Surrogate-model predictions for real and hypothetical materials (not calculations):

amorphous Ge53W21Ti26
functional: ML-DFT (r2SCAN)
remark: a learned potential made the glass; the modulus is about 15% above a fully relaxed glass's
Young's modulus: 119 GPa

Na₂LiBiF₆ (R3)
functional: ML-r²SCAN+rVV10
mean electron mass: 1.92 m_e

HfV6P8 (P-3m1)
functional: ML-hybrid DFT (HSE06)
predicted band gap: 0.00 eV

Fe (Fm3̄m), isolated As solute atom
functional: ML-DFT (r2SCAN)
heat of solution from its element: 0.10 eV